compound	symmetry	theory	valence-band hole effective mass [mₑ]
Al₅Bi₃O₁₂	Ia3̄d	ML-r2SCAN	2.33
Tl₂GeCl₂O₄F₈	P2₁	ML-r2SCAN	11.2